Formula, Symmetry, Case, Theory, Remark, Result
K2SnBr6, "P4/mnc, tetragonal", -, ML-r2SCAN+rVV10, -, hole mass 1.72 m_e
Hf6Nb18Ga5N15, C2/m, -, ML-r2SCAN, -, plasma frequency 2.69 eV
Sr2Pd3Al5, Ibam, (010) surface, ML-RPBE, -, adsorption energy of O by RPBE -1.93 eV
Ge0.95Ta0.05OxNy glass (N/(N+O) = 0.06), -, -, ML-r2SCAN, a learned potential made the glass, predicted gap with tail states 3.26 eV
Ni (001) deposited on bixbyite-type In2O3 (110), -, -, ML-r2SCAN+rVV10 with HSE06 band edges, -, electron barrier -0.17 eV
CuPuBr6, "C2/m, monoclinic", -, ML-r2SCAN+rVV10, -, hole mass 2.53 m_e
Ca2Sn2Bi, "P4/mbm, tetragonal", -, ML-r2SCAN+rVV10, -, plasma frequency 3.90 eV
TiN (110)–single-layer GaS interface, -, -, ML-r2SCAN+rVV10 with HSE06 band edges, this method failed a lab check, electron barrier 0.87 eV
LiZnTlGeP4, I-4, "Tl migration by the vacancy mechanism, charge: 1, path: the easiest", ML-HSE06 on a learned potential's paths, -, migration barrier 1.13 eV
amorphous Al29Hf29Ba27Zr15 oxide, -, -, ML-r2SCAN, a learned potential made the glass, static dielectric constant 14.4
IrAl3Ge2(110), "I4mm, tetragonal", -, ML-r2SCAN, -, work function 4.42 eV
AlSb/GaAs0.3125Sb0.6875 on Al0.9375Ga0.0625Sb(001), -, -, ML-HSE06 with spin–orbit coupling, this method failed a lab check, hole barrier from the first layer into the second -0.47 eV
Ca3Mg7Au4, "R32, rhombohedral", -, ML-r2SCAN, -, formation energy -0.51 eV/atom
Sr4Ca4Ge6PtAu, "P31m, trigonal", -, ML-r2SCAN, -, shear modulus 27.6 GPa
Se7Si14W79 glass, -, -, ML-r2SCAN+rVV10, a learned potential made the glass, formation energy 0.25 eV/atom
AlSiSe5N5, "Cmmm, orthorhombic", -, ML-r2SCAN, -, formation energy -0.16 eV/atom
KCaY(PO4)2, P64, -, ML-r2SCAN, -, bulk modulus 85 GPa
Y5GeSe5, "C2/m, monoclinic", -, ML-r2SCAN+rVV10, -, shear modulus 43.6 GPa
KNa2TlF6, R3, -, ML-r2SCAN, -, hole mass 27.6 m_e
Cd2SnGeN4, "I-4, tetragonal", -, ML-HSEsol, without LO-TO splitting, highest zone-center phonon frequency 764 cm-1
Cd (0001) deposited on LiYF4 (112), -, -, ML-r2SCAN+rVV10, this method failed a lab check, work of separation 0.31 J/m²
"SrZrO3/PbTi0.25Sn0.75O3 heterojunction, pseudomorphic on SrSnO3(001)", -, -, an ML model of a dielectric-dependent hybrid with spin–orbit coupling, this method failed a lab check, electron barrier from the first layer into the second -1.42 eV
RhTe2–single-layer SnO interface, -, -, ML-r2SCAN+rVV10 with HSE06 band edges, this method failed a lab check, electron barrier 2.22 eV
MnCaTe3, "R-3, rhombohedral", -, ML-HSE06, -, predicted band gap 0.00 eV